cubic sodium fluoride (100) on a fcc gold(100) substrate, coincidence cell 2
functional: ML-r2SCAN+rVV10
remark: this method failed a lab check
work of separation: 0.45 J/m²

tetragonal tin(110) on a rock-salt nickel oxide (100) substrate
functional: ML-r2SCAN+rVV10
remark: this method failed a lab check
work of separation: 0.84 J/m²

manganese monosilicide/H-terminated diamond(111) Schottky contact
functional: ML-r2SCAN meta-GGA
interface energy: 1.67 J/m²

TmGa₃Au₂ in Pmc2₁, no. 26, (121) slab
functional: ML-r2SCAN meta-GGA
surface energy: 0.99 J/m2

Ag$_{2}$Rb$_{2}$TeS$_{3}$ in C2, monoclinic, $\mathrm{N_{Te}}$ defect, at the defect's most favorable μ limit
functional: ML-r2SCAN with HSE06 band edges
remark: further charges may be stable
formation energy with Fermi level in mid gap: 3.71 eV

a-Nb$_{0.9}$Ga$_{0.1}$O$_{2.4}$/gallium phosphide
functional: ML-r2SCAN with hybrid band edges
remark: a learned potential made the glass; this method failed a lab check
electron barrier: 0.13 eV

InAlP (In fraction 0.0625)–gallium phosphide heterointerface on AlAs$_{0.125}$P$_{0.875}$(001)
functional: ML-HSE06 + spin-orbit coupling
remark: this method failed a lab check
hole barrier from the first layer into the second: -0.59 eV

body-centered tetragonal indium(110) on an orthorhombic lanthanum yttrium oxide (001) substrate
functional: ML-r2SCAN+rVV10
remark: this method failed a lab check
work of separation: 0.93 J/m²